ScCu2Ga on AlSb(110) by ML-DFT (r2SCAN) → interface energy 0.3 J m-2
C2 Pt4 Ti3 (R-3m, rhombohedral) by ML-DFT (r2SCAN) → bulk modulus 233 GPa